Estimates, from a fitted model

Table. ML-estimated lattice parameter c [Å].
tetragonal Dy2Be2SiO7 (P-421m, #113): 4.820
rhombohedral Mn2.6Co0.4TeO6 (R-3, #148): 12.67
hexagonal Mn2.75Fe0.25Sn (P63/mmc, #194): 5.93
hexagonal CsYS2 (P63/mmc, #194): 20.35
tetragonal Ba2ScO3FeP (P4/nmm, #129): 14.16
tetragonal BaTe2Ge2 (I4/mmm, #139): 13.77
rhombohedral Mn0.22S0.33Pb0.33Bi2.1Te4 (R-3m, #166): 45.89
tetragonal BiGa2Se4 (P4/nnc, #126): 11.01